Values estimated by a neural network for materials that may not exist (not simulated directly)

We ran ML-r2SCAN meta-GGA on La₅TaBS₆ (space group Pnnn, #48) and found that its modulus of rigidity is 43.8 GPa. We ran ML-r2SCAN meta-GGA on a Hf₂Nb₂N₃(201̄) slab (space group C2/m, #12) and found that its E_vac − EF is 3.51 eV.